Rough figures, taken from calculations and perturbed at random

Q: What does approximate HSE06 hybrid DFT give for a Fe$_\text{i}$-C$_\text{Si}$ pair in silicon?
A: The association energy for neutral defects (energy cost of separating the pair) is 0.05 eV.

Task: estimate the approximate HSE06 hybrid DFT result for a V$_\text{O}$-Ca$_\text{Hf}$ pair in monoclinic hafnium oxide [P2$_{1}$/c].
Answer: association energy for Fermi energy at the conduction band edge (energy cost of separating the pair) -0.27 eV

Q: What does approximate HSE06 hybrid DFT give for a Cl$_\text{O}$-Cl$_\text{O}$ pair in cuprite cuprous oxide (remark: the host may rearrange around Cl_O(-1))?
A: The association energy for Cl$_\text{O}$ (q = -1) + Cl$_\text{O}$ (q = -1) -> (Cl$_\text{O}$–Cl$_\text{O}$) (q = -2) (energy cost of separating the pair) is 0.47 eV.

Q: What does approximate HSE06 hybrid DFT give for N on C's site next to P on C's site in C [Fd-3m]?
A: The association energy for neutral defects (energy cost of separating the pair) is 2.91 eV.